Approximate values: calculated results with some random noise added.

Here the unrelaxed W<sub>sep</sub> for monolayer ZrSe3 on ZrTe2 is given by approximate r²SCAN+rVV10 as about 0.43 J/m^2.
If approximate r2SCAN is used for largely disordered TiZn/amorphous ZrO<sub>2</sub> (remark: a learned potential made the glass), the resulting rigid work of separation is 3.94 J/m^2.
Property: unrelaxed W<sub>sep</sub>; system: the Zn(10-10)/1L-ZrS<sub>3</sub> contact; approximate r²SCAN+rVV10 value: 0.9 J/m^2.
The rigid work of separation obtained with approximate r2SCAN for BaCu on amorphous ZrO2 (remark: a learned potential made the glass) is about 2.45 J/m^2.
In the case of TaZr on amorphous SiO2 (remark: a learned potential made the glass), the rigid work of separation from approximate r2SCAN is 2.5 J/m^2.
Result for crystalline NiPt/amorphous HfO<sub>2</sub>, with 7 O/nm² at the interface (remark: a learned potential made the glass), approximate r2SCAN level, rigid work of separation: about 1.5 J/m^2.
For HfW/amorphous Al<sub>2</sub>O<sub>3</sub> (remark: a learned potential made the glass), the rigid work of separation at the approximate r2SCAN level of theory is about 3.64 J/m^2.
The entry for the Tl(10-10)/1L-SnSe contact records the approximate r²SCAN+rVV10 unrelaxed W<sub>sep</sub> as 0.83 J/m^2.
Approximate r²SCAN+rVV10 unrelaxed W<sub>sep</sub> for monolayer MoSSe (Se side down) on As(0001): 0.1 J/m^2.
